Estimates, from a fitted model

For each compound: ML-estimated room-temperature resistivity [μΩ cm]; ML-estimated elastic modulus [GPa]
GdAl0.85Si1.15: 68, 135
SnPt2Ca2: 32.9, 91
Rh2HoGe2: 48.0, 168
PBFeO: 176, 224
MgFe6Ni6Ge6B2: 143, 174
Al2.97Ga0.03V: 111, 222
TbRh3C0.81B0.19: 81, 187
MnIn3 [P42/mnm]: 73, 78
Cu2NdGe2: 22.3, 141
Zr0.8Ti0.2N0.967: 19.9, 395
Ga1.25In3.75Bi3: 53, 34.3
Ta2Ga0.9As0.1Al3: 60, 219
CePt3B0.42Si0.58: 70, 163
Ni2.7Rh0.3C: 52, 187
Co3As: 129, 158
Ni3Te: 49.1, 115